# Properties predicted by machine learning for real and hypothetical materials (not calculations)

Calculations on Pt7Mg12La2 [P-6, no. 174] with ML-r2SCAN yield a daylight transmission at 10 nm thickness of 30 %.

Calculations on Zn4ZrSc3 [P4/mmm, no. 123] with ML-r2SCAN yield a daylight transmission at 10 nm thickness of 25 %.